We used a machine-learned model to estimate what the named method would give for every value below; these are not calculations or measurements. Some random noise has been added.

For the Na(110)/B-terminated ZrB2(0001) boundary decorated with boron at an areal density of 3.8 nm^-2 (remark: this method has passed no lab check, and failed one on pairs that react), we find the ML-r2SCAN+rVV10 work of adhesion (energy per area to part the interface into relaxed surfaces, leaving the impurity where the energy is lower) to be about 1.86 J/m2.
Note on a layer of Cu(001) on a substrate of TiSi-terminated Ti5Si3(0001) with 6.3 atoms/nm² of hydrogen sandwiched between them (remark: this method has passed no lab check, and failed one on pairs that react): work of separation after relaxation with ML-r2SCAN+rVV10 is 2.7 J/m2.
ML-r2SCAN interfacial work of separation for Sn(100) in contact with HfSi2(111) across an interface containing hydrogen at 10.5 atoms per nm² (remark: not checked against measurements): about 0.3 J/m2.
The ML-r2SCAN functional places the relaxed work of separation (impurity left on the energetically preferred surface) for the Pd(111)/KTaO3(110) interface with manganese at an areal density of 13.4 nm^-2 (remark: not checked against measurements) at 1.8 J/m2.
For a layer of K(110) on a substrate of Si-terminated La2SiO5(010) with fluorine at a coverage of 2.33 ML sandwiched between them (remark: not checked against measurements), the relaxed separation work (lower of the values for leaving the impurity on the film or on the substrate) at the ML-r2SCAN level of theory is 0.1 J/m2.
Next is Nb(110)/TiN(001) with 7.8 atoms/nm² of nitrogen between film and substrate (remark: not checked against measurements), where ML-r2SCAN puts the work of separation at 1.6 J/m2.
Checked the ML-r2SCAN+rVV10 relaxed work of separation (cost per unit area of detaching the film, with the impurity on the more favourable face) for a layer of Re(0001) on a substrate of tetragonal zirconia-structured HfO2(101) with phosphorus at 11.1 atoms per nm² sandwiched between them (remark: this method failed a lab check: a work of adhesion's change between two substrates) and got 1.0 J/m2.
For Rh(001) in contact with PdCoO2(01-12) across an interface containing 4.6e14 atoms/cm² of nitrogen (remark: this method has passed no lab check, and failed one on pairs that react), the relaxed work of separation (impurity left on the energetically preferred surface) expected from ML-r2SCAN+rVV10 is 2.0 J/m2.
ML-r2SCAN | the Sr(111)/W2B(101) junction incorporating boron at an areal density of 10.7 nm^-2 (remark: not checked against measurements) | relaxed work of separation (impurity left on the energetically preferred surface) | about 2.4 J/m2
Estimated relaxed work of separation (cost per unit area of detaching the film, with the impurity on the more favourable face) for the In(101)/LaGaO3(120) boundary decorated with 0.25 ML of oxygen (remark: not checked against measurements) (ML-r2SCAN): 0.9 J/m2.
Applied to Cu3Au(111) deposited over an amount of manganese equivalent to 0.12 ML on C49-structured TiSi2(111) (remark: not checked against measurements), ML-r2SCAN gives the relaxed work of separation (cost per unit area of detaching the film, with the impurity on the more favourable face) as 2.3 J/m2.
Q: What is the ML-r2SCAN+rVV10 interfacial work of separation (both surfaces relaxed, impurity retained by the one that binds it more strongly) for the W(110)-on-CaZrO3(001) interface carrying 6.5 atoms/nm² of boron (remark: this method failed a lab check: a work of adhesion's change between two substrates)? A: 2.3 J/m2.
Result for the Mo(110)/TaN-terminated Ta2N(11-21) stack with chromium at a dose of 4.9e14 cm^-2 between the layers (remark: not checked against measurements), ML-r2SCAN level, relaxed work of separation (impurity left on the energetically preferred surface): 4.24 J/m2.
Within the ML-r2SCAN approximation, the interfacial work of separation for the Au(001)-on-SnO2(100) interface carrying 2.2 chromium atoms per square nanometre (remark: not checked against measurements) takes the value 0.7 J/m2.
We consider the Cr(110)/VN(110) interface with an amount of carbon equivalent to 0.33 ML (remark: this method has passed no lab check, and failed one on pairs that react), for which the ML-r2SCAN+rVV10 relaxed interfacial work of separation is 3.0 J/m2.
For the Sb(0001)/Ta2O5(100) interface with chlorine at 6.6 atoms per nm² (remark: not checked against measurements), ML-r2SCAN gives the film-substrate work of separation (including relaxation, with the impurity remaining on the surface where it is more stable) as 0.1 J/m2.
